At the ML-DFT (r2SCAN) level, the Au_Ti + Ti_Au antisite pair in rhombohedral Au2C6Nb5Sb2Ti5 [#166] (charge: 0) shows a formation energy of a pair of neighbouring anti-site defects of 2.66 eV.
According to ML-r2SCAN+rVV10, the Ba_Te + Te_Ba antisite pair in monoclinic Ba2Te5 [#9] (charge: 0) has a formation energy of a pair of neighbouring anti-site defects of 2.13 eV.